Surrogate-model predictions

Formula & Symmetry & System & Functional & Remark & Result \\
\hline
HfZrO4 & Pc & Na on Zr's site next to Zn on Hf's site, an ordered alloy & ML-estimated HSE06 hybrid DFT & - & binding energy for (Na_Zr–Zn_Hf)′′′ formed from Na_Zr′ + Zn_Hf′′ (positive if bound) 0.51 eV \\
zinc telluride ZnTe & - & Ti_Zn–O_i center & ML-estimated HSE06 hybrid DFT & shallow levels aren't counted & acceptor level (−1/0) below Ec 0.02 eV \\
β-Si3N4 & - & C_Si–Y_Si center & estimated HSE06 hybrid DFT & - & binding energy for (C_Si–Y_Si)′′ formed from C_Si′ + Y_Si′ (positive if bound) 0.77 eV \\
4H-SiC & - & Cl_C–Ta_C center & ML-predicted HSE06 hybrid DFT & - & binding energy for (Cl_C–Ta_C)^{••} formed from Cl_C^{•} + Ta_C^{•} (positive if bound) 0.32 eV \\
cubic CeO2 & - & Ca_Ce–Ca_Ce center & ML-predicted HSE06 hybrid DFT & - & binding energy for (Ca_Ce–Ca_Ce)′′ formed from Ca_Ce′′ + Ca_Ce^{×} (positive if bound) 0.75 eV \\
α-Al2O3 & - & Be_Al–Cu_i center & surrogate HSE06 hybrid DFT & - & binding energy for Fermi level at the conduction band minimum (positive if bound) 0.29 eV \\
monoclinic ZrO2 & P21/c & O on Zr's site next to interstitial F & ML-predicted HSE06 hybrid DFT & - & binding energy for (O_Zr–F_i)^{×} formed from O_Zr^{•} + F_i′ (positive if bound) 1.35 eV \\
rutile (TiO2) & - & Al_Ti–S_O center & estimated HSE06 hybrid DFT & - & binding energy for neutral defects (positive if bound) 1.06 eV \\
romarchite (SnO) & - & Ge_Sn–Na_Sn center & ML-estimated HSE06 hybrid DFT & - & binding energy for (Ge_Sn–Na_Sn)′ formed from Ge_Sn^{×} + Na_Sn′ (positive if bound) 0.08 eV \\
Ru & - & diffusion of the Sc_Ru-V_Ru complex & estimated r2SCAN meta-GGA & - & migration barrier 2.46 eV \\
diamond-cubic Ge & Fd-3m & interstitial Cu next to interstitial Li & surrogate HSE06 hybrid DFT & - & binding energy for Fermi level at the conduction band minimum (positive if bound) 0.08 eV \\
aluminum nitride AlN & - & Nb_Al–Y_Al center & ML-estimated HSE06 hybrid DFT & shallow levels aren't counted & acceptor level (−1/0) above Ev 5.12 eV \\